Output of a DFT surrogate

Compound  Space group  System  Method  IP [eV]
CdCu$_2$GeS$_2$Se$_2$  C2  (13$\bar{1}$) surface, from the bulk band edges  ML-r2SCAN  5.32